Estimates, from a fitted model

Short answer: ML-estimated average volume per atom of Er₂In₂Na₂O₁₀Te is 12.71 Å³/atom. Short answer: ML-estimated average volume per atom of YAl7Au3 is 17.69 Å³/atom. Short answer: ML-estimated average volume per atom of HfB2Cl2 (space group P4/mbm) is 15.95 Å³/atom. Short answer: ML-estimated average volume per atom of AsF₆Zr is 15.00 Å³/atom.